Machine-learning estimates, not calculations

According to surrogate r²SCAN+rVV10, rhombohedral Cs₂O(0001) with an orthorhombic CuSbS₂(001) overlayer has a work of separation W_sep of 0.5 J/m^2.
At the surrogate r²SCAN+rVV10 level, cubic CuI(110) with a hexagonal LiO(112̄0) overlayer shows a work of separation W_sep of 0.5 J/m^2.
At the surrogate r²SCAN+rVV10 level, Pa-3 PtAs2(110) on Fm-3m GeTe(110) shows a work of separation W_sep of 1.3 J/m^2.
According to surrogate r²SCAN+rVV10, rhombohedral GeTe(112̄0) with a cubic RuAl(111) overlayer (remark: this method failed a lab check: work of separation) has a work of separation W_sep of 3.5 J/m^2.
At the surrogate r²SCAN+rVV10 level, hexagonal LaGa₂(0001) with a cubic LaPd₃(110) overlayer shows a work of separation W_sep of 2.8 J/m^2.
According to surrogate r²SCAN+rVV10, tetragonal TlAlF₄(001) with a tetragonal AlGaAs₂(100) [zincblende (110)] overlayer has a work of separation W_sep of 0.2 J/m^2.
According to surrogate r²SCAN+rVV10, fcc Pb(111) with a cubic V₃Si(100) overlayer has a work of separation W_sep of 2.1 J/m^2.
According to surrogate r²SCAN+rVV10, rhombohedral BaTiO₃(112̄0) with a hexagonal Mg(101̄1) overlayer (remark: this method failed a lab check: work of separation) has a work of separation W_sep of 1.3 J/m^2.